Estimates for ideal, clean interfaces

Formula, Method, Remark, Work of separation [J/m²]
cubic ZnSe(110) on α-Li2O(111), surrogate r²SCAN+rVV10, -, 0.27
Fm-3m ScS(100) on Pnma Sb2Se3(101), surrogate r²SCAN+rVV10, this method failed a lab check: work of separation, 0.68
Fd-3m ZrMo2(100) on P-421c Pd4S(001), surrogate r²SCAN+rVV10, -, 5.23
Ir(001) on top of B-terminated aluminium diboride-structured TiB2(0001), surrogate r²SCAN+rVV10, "this method has passed no lab check, and failed one on pairs that react", 5.46
rhombohedral LiPb(10-11) on face-centered cubic Au(100), surrogate r²SCAN+rVV10, -, 2.04
cubic InAs(110) on monoclinic HfS3(001), surrogate r²SCAN+rVV10, -, 0.25
hexagonal Tm(10-11) on tetragonal MoSi2(001), surrogate r²SCAN+rVV10, -, 3.81
cubic Fe(110) on rhombohedral BaNiF6(11-20), surrogate r²SCAN+rVV10, this method failed a lab check: work of separation, 2.37
oP10-CrB4(001) on hexagonal Ru(0001), surrogate r²SCAN+rVV10, -, 5.34
Pnma ZrGe(110) on Cmcm CrB(111), surrogate r²SCAN+rVV10, -, 2.71
Pnnm InS(010) on R-3m TlBiTe2(0001), surrogate r²SCAN+rVV10, -, 0.42
body-centered cubic V(111) on hexagonal CaIn2P2(0001), surrogate r²SCAN+rVV10, this method failed a lab check: work of separation, 3.46